Estimated by a model fitted to DFT

AlSb(110) on a Rb2CaH4(001) substrate
functional: ML-predicted r2SCAN+rVV10
interfacial work of separation: 0.3 J/m2

Pa-3 PdAs2(100) on Fm-3m Pd(110)
functional: ML-predicted r2SCAN+rVV10
interfacial work of separation: 3 J/m2

Fm-3m Fe3Al(100) on Fd-3m Pd13Te3(100)
functional: ML-predicted r2SCAN+rVV10
interfacial work of separation: 3.65 J/m2

Pm-3m YbIn(100) on Cmcm SrSn(010)
functional: ML-predicted r2SCAN+rVV10
interfacial work of separation: 1.19 J/m2

Li2Se(110) on a BaSnO3(110) substrate
functional: ML-predicted r2SCAN+rVV10
interfacial work of separation: 1.37 J/m2

Im-3m W(110) on P-31m BaSb2O6(10-11)
functional: ML-predicted r2SCAN+rVV10
remark: this method failed a lab check: work of separation
interfacial work of separation: 2.45 J/m2

Cu3Al(100) on a Ni3Ge(110) substrate
functional: ML-predicted r2SCAN+rVV10
interfacial work of separation: 3.84 J/m2

Tl(0001) on a PbBrF(001) substrate
functional: ML-predicted r2SCAN+rVV10
remark: this method failed a lab check: work of separation
interfacial work of separation: 0.32 J/m2

LaPd3(110) on a GeSe(100) substrate
functional: ML-predicted r2SCAN+rVV10
remark: this method failed a lab check: work of separation
interfacial work of separation: 1.7 J/m2

Ni(111) on Ta-ended Ta2N(10−11) (ε-Fe2N structure)
functional: ML-predicted r2SCAN+rVV10
remark: this method has passed no lab check, and failed one on pairs that react
interfacial work of separation: 4.74 J/m2

HfGe2(001) on a HgPo(110) substrate
functional: ML-predicted r2SCAN+rVV10
interfacial work of separation: 1.26 J/m2

LaSb(100) on an AgAlTe2(110) substrate
functional: ML-predicted r2SCAN+rVV10
remark: this method failed a lab check: work of separation
interfacial work of separation: 0.69 J/m2

SrGd2O4(001) on an Ag2SiO3(010) substrate
functional: ML-predicted r2SCAN+rVV10
interfacial work of separation: 1.55 J/m2

P21/c BaO2H2(001) on Pmn21 Cu2HgSiSe4(010)
functional: ML-predicted r2SCAN+rVV10
interfacial work of separation: 0.59 J/m2

Ta4N5(001) on an Y2Ge2O7(001) substrate
functional: ML-predicted r2SCAN+rVV10
remark: this method failed a lab check: work of separation
interfacial work of separation: 2.03 J/m2

P-6m2 MoP(0001) on F-43m InP(111)B
functional: ML-predicted r2SCAN+rVV10
remark: this method failed a lab check: work of separation
interfacial work of separation: 4.12 J/m2

ReO3(110)/Co(0001) interface
functional: ML-predicted r2SCAN+rVV10
remark: this method has passed no lab check, and failed one on pairs that react
interfacial work of separation: 1.49 J/m2

DyH2(110) on a Cs(100) substrate
functional: ML-predicted r2SCAN+rVV10
interfacial work of separation: 0.44 J/m2

Pm-3m LaZn(110) on Pnma BaCeO3(001)
functional: ML-predicted r2SCAN+rVV10
remark: this method failed a lab check: work of separation
interfacial work of separation: 1.74 J/m2

Fm-3m Co(100) on P-3m1 SrMg2As2(0001)
functional: ML-predicted r2SCAN+rVV10
remark: this method failed a lab check: work of separation
interfacial work of separation: 1.44 J/m2

ZrB2(10-11) on a PtO2(010) substrate
functional: ML-predicted r2SCAN+rVV10
remark: this method failed a lab check: work of separation
interfacial work of separation: 4.54 J/m2

NaAlF4(010) on a KrF2(112) substrate
functional: ML-predicted r2SCAN+rVV10
interfacial work of separation: 0.2 J/m2

I41md NbP(101) on Pm-3m MgAu(100)
functional: ML-predicted r2SCAN+rVV10
interfacial work of separation: 2.42 J/m2

TiAl(001) on an Y2C3(100) substrate
functional: ML-predicted r2SCAN+rVV10
interfacial work of separation: 3.7 J/m2

LaZn(110) on a GdAlO3(001) substrate
functional: ML-predicted r2SCAN+rVV10
remark: this method failed a lab check: work of separation
interfacial work of separation: 1.47 J/m2

NdZn(111) on a Nb4O5(201) substrate
functional: ML-predicted r2SCAN+rVV10
interfacial work of separation: 2.03 J/m2

Pd(110) on a Ni3P(100) substrate
functional: ML-predicted r2SCAN+rVV10
interfacial work of separation: 3.88 J/m2

V3B4(001) on a RuO2(110) substrate
functional: ML-predicted r2SCAN+rVV10
interfacial work of separation: 5.18 J/m2

Ca3GeO(110) on a MgBr2(0001) substrate
functional: ML-predicted r2SCAN+rVV10
interfacial work of separation: 0.36 J/m2

Hf(0001) on B-ended MgB2(0001) (aluminium diboride structure)
functional: ML-predicted r2SCAN+rVV10
remark: this method has passed no lab check, and failed one on pairs that react
interfacial work of separation: 7.71 J/m2

Nb5B6(010) on a Ta2AlC(0001) substrate
functional: ML-predicted r2SCAN+rVV10
interfacial work of separation: 5.15 J/m2

Ti2GaC(10-10) on a SnS2(0001) substrate
functional: ML-predicted r2SCAN+rVV10
remark: this method failed a lab check: work of separation
interfacial work of separation: 1.38 J/m2